formula; symmetry; system; functional; hydrogen adsorption energy calculated with the RPBE functional [eV]
cubic Al3BiC; Pm-3m; (1 0 0) surface plane; ML-RPBE; -0.31